Compound	Functional	Remark	Young's modulus of elasticity [GPa]
amorphous Hf29Te71 (at.%)	ML-r2SCAN+rVV10	a learned potential made the glass	31
amorphous La36Si64 (at.%, mass density 2.311 g cm⁻³)	ML-r2SCAN+rVV10	a learned potential made the glass	75
amorphous (Y2O3)0.266(SiO2)0.443(HfO2)0.291	ML-r2SCAN+rVV10	a learned potential made the glass	105
amorphous Ge7Sb4Te7Se82 (at.%)	ML-r2SCAN+rVV10	a learned potential made the glass	13
amorphous Hf8Te34Se58 (at.%)	ML-r2SCAN+rVV10	a learned potential made the glass	18
amorphous (B2O3)0.259(P2O5)0.18(BaO)0.288(SiO2)0.273	ML-r2SCAN+rVV10	a learned potential made the glass	42
amorphous (SiO2)0.795(Nb2O5)0.205	ML-r2SCAN+rVV10	a learned potential made the glass	59
amorphous (WO3)0.649(ZrO2)0.287(Al2O3)0.064	ML-r2SCAN+rVV10	a learned potential made the glass	50
amorphous In61Sn21W13Mg5 oxide	ML-r2SCAN+rVV10	a learned potential made the glass	103
amorphous W43Ir50Pt7	ML-r2SCAN meta-GGA	a learned potential made the glass; the modulus is about 15% above a fully relaxed glass's	214
amorphous (In2O3)0.525(Ga2O3)0.142(ZnO)0.183(SnO2)0.15	ML-r2SCAN+rVV10	a learned potential made the glass	110
amorphous Fe61Zr18Nb7B14 (at.%)	ML-r2SCAN meta-GGA	a learned potential made the glass; the modulus is about 15% above a fully relaxed glass's	129